Estimates for ideal, clean interfaces

At the estimated r2SCAN+rVV10 level, Sr₄P₂O(101) (I4/mmm) covered by ZnGeO₃(0001) (R3̄) shows a separation work of 2 J/m2.
According to estimated r2SCAN+rVV10, Pm-3m ScPt3(111) on Pm-3m ScAl3(100) has a separation work of 4 J/m2.
At the estimated r2SCAN+rVV10 level, the CaCO₃(101̄4) (calcite type)–Sc(0001) interface (remark: this method failed a lab check: a work of adhesion's change between two substrates) shows an ideal work of separation (W_sep) of 1.1 J/m2.
At the estimated r2SCAN+rVV10 level, Fm-3m MgS(100) on P63mc CuI(10-10) shows a separation work of 0.4 J/m2.
At the estimated r2SCAN+rVV10 level, WN(101̄0) (P6̄m2) covered by WC(101̄0) (P6̄m2) shows a separation work of 3.5 J/m2.
At the estimated r2SCAN+rVV10 level, Sb₂S₃(100) (Pnma) covered by NaCl(110) (Fm3̄m) shows a separation work of 0.3 J/m2.
According to estimated r2SCAN+rVV10, CaO(100) (Fm3̄m) covered by AlTi₄N₃(0001) (P6₃/mmc) (remark: this method failed a lab check: work of separation) has a separation work of 0.9 J/m2.
According to estimated r2SCAN+rVV10, Ti₃AlN(100) (Pm3̄m) covered by NbSi₂(0001) (P6₂22) has a separation work of 3.6 J/m2.
According to estimated r2SCAN+rVV10, CaSnO₃(001) (Pnma) covered by HfIr₃(110) (Pm3̄m) (remark: this method failed a lab check: work of separation) has a separation work of 2.9 J/m2.
According to estimated r2SCAN+rVV10, Cu₂ZnSnS₄(100) (I4̄) covered by LaCu₂(101̄1) (P6/mmm) (remark: this method failed a lab check: work of separation) has a separation work of 1.8 J/m2.
At the estimated r2SCAN+rVV10 level, VN(100) (Fm3̄m) covered by Y₃Ge₅(001) (Fdd2) shows a separation work of 1.5 J/m2.
According to estimated r2SCAN+rVV10, PbTe(110) (Fm3̄m) covered by FeNi(001) (P4/mmm) (remark: this method failed a lab check: work of separation) has a separation work of 1.4 J/m2.
At the estimated r2SCAN+rVV10 level, C2/m Ni3Sn4(100) on Pm-3m NbRh3(100) shows a separation work of 3.9 J/m2.
According to estimated r2SCAN+rVV10, CaZrO₃(100) (Pnma) covered by ScVO₄(101) (I4₁/amd) has a separation work of 1.5 J/m2.
At the estimated r2SCAN+rVV10 level, YB₂(101̄1) (P6/mmm) covered by LiPb(011̄2) (R3̄m) shows a separation work of 1.4 J/m2.
At the estimated r2SCAN+rVV10 level, Pmc21 InGaN2(010) [wurtzite (10-10)] on Pbcn MgNb2O6(100) shows a separation work of 1.7 J/m2.